Machine-learning estimates, not calculations

Compound & Space group & Case & Functional & Result \\
\hline
zinc-blende SiC & - & Au–B complex (Au$_\text{Si}$–B$_\text{C}$) & ML-hybrid DFT (HSE06) & association energy (Au$_\text{Si}^{1-}$ + B$_\text{C}^{1-}$ -> (Au$_\text{Si}$-B$_\text{C}$)$^{2-}$, > 0 is attractive) 0.54 eV \\
quartz (SiO$_{2}$) & P3$_{2}$21, No. 154 & complex formed by a substitutional B impurity at the Si site and a vanadium interstitial & ML-predicted hybrid DFT (HSE06) & association energy (p-type limit, E$_{F}$ = E$_{v}$, > 0 is attractive) 1.59 eV \\
rhombohedral LaAlO3 & R-3c & C on O's site next to interstitial Mn & ML-estimated hybrid DFT (HSE06) & association energy (neutral pair from neutral constituents, > 0 is attractive) 2.43 eV \\
ordered Hf$_{0.5}$Zr$_{0.5}$O$_{2}$ & Pc, No. 7 & B–vacancy complex (B$_\text{Hf}$–Vac$_\text{Zr}$), atomically ordered alloy & estimated hybrid DFT (HSE06) & association energy (B$_\text{Hf}^{0}$ + Vac$_\text{Zr}^{0}$ -> (B$_\text{Hf}$-Vac$_\text{Zr}$)$^{0}$, > 0 is attractive) 1.18 eV \\
monoclinic ZrO$_{2}$ & P2$_{1}$/c, No. 14 & Be–Fe complex (Be$_\text{Zr}$–Fe$_\text{i}$) & surrogate hybrid DFT (HSE06) & association energy (neutral pair from neutral constituents, > 0 is attractive) 5.55 eV \\
monoclinic HfO$_{2}$ & P2$_{1}$/c, No. 14 & vacancy–N complex (Vac$_\text{Hf}$–N$_\text{i}$) & ML-hybrid DFT (HSE06) & association energy (Vac$_\text{Hf}^{0}$ + N$_\text{i}^{3+}$ -> (Vac$_\text{Hf}$-N$_\text{i}$)$^{3+}$, > 0 is attractive) 3.47 eV \\
Si-I & - & Mn–Na complex (Mn$_\text{i}$–Na$_\text{i}$) & surrogate hybrid DFT (HSE06) & association energy (Mn$_\text{i}^{0}$ + Na$_\text{i}^{1+}$ + e⁻ -> (Mn$_\text{i}$-Na$_\text{i}$)$^{0}$, > 0 is attractive) 0.35 eV \\
beta-Ga$_{2}$O$_{3}$ & - & N–Y complex (N$_\text{O}$–Y$_\text{Ga}$) & ML-hybrid DFT (HSE06) & association energy (E$_{F}$ = E$_{v}$ + E$_{g}$/2, > 0 is attractive) -0.44 eV \\